Rough figures, taken from calculations and perturbed at random

With approximate HSE06 hybrid DFT, we obtain for a defect pair of a vacant O site and a vacant O site in beta-gallia (C2/m, #12) (remark: v_O–v_O(+4) has rearranged away from the named sites) an association energy (Va_O[+2] + Va_O[+2] ⇌ (Va_O–Va_O)[+4], energy released on pairing) of -1.08 eV.
With approximate HSE06 hybrid DFT, we obtain for a defect pair of the F interstitial and S on the O site in monoclinic hafnium dioxide (remark: S_O–F_i can rearrange into a lower defect; the host may rearrange around F_i(0); F_i can rearrange into a lower defect) an association energy (neutral defects, energy released on pairing) of 1.47 eV.
Calculations on a defect pair of Sc on the Al site and Hf on the Al site in wurtzite aluminium nitride with approximate HSE06 hybrid DFT yield an association energy (Hf_Al[+1] + Sc_Al[0] ⇌ (Hf_Al–Sc_Al)[+1], energy released on pairing) of -0.24 eV.
Calculations on a defect pair of substitutional Si and substitutional S in diamond-cubic germanium with approximate HSE06 hybrid DFT yield an association energy (neutral defects, energy released on pairing) of 0.54 eV.
Calculations on a defect pair of an O interstitial and an O interstitial in monoclinic zirconium oxide (P2₁/c, #14) with approximate HSE06 hybrid DFT yield an association energy (Oᵢ[−2] + Oᵢ[0] ⇌ (Oᵢ–Oᵢ)[−2], energy released on pairing) of 0.52 eV.
With approximate HSE06 hybrid DFT, we obtain for a defect pair of F on the N site and Ca on the Ga site in wurtzite gallium(III) nitride (P6₃mc, #186) an association energy (neutral defects, energy released on pairing) of 3.8 eV.
Calculations on a defect pair of Hf on the Ge site and Hf on the Ge site in hexagonal germanium oxide with approximate HSE06 hybrid DFT yield an association energy (Hf_Ge[0] + Hf_Ge[0] ⇌ (Hf_Ge–Hf_Ge)[0], energy released on pairing) of 0.16 eV.
With approximate HSE06 hybrid DFT, we obtain for a defect pair of substitutional C and substitutional B in diamond cubic elemental silicon an association energy (B_Si[−1] + C_Si[0] ⇌ (B_Si–C_Si)[−1], energy released on pairing) of -0.95 eV.